tetragonal Ag2MgSiTe4 (I-4); ML-r2SCAN meta-GGA; isotopically pure average lattice thermal conductivity at 300 K (r2SCAN, BTE): 0.93 W m⁻¹ K⁻¹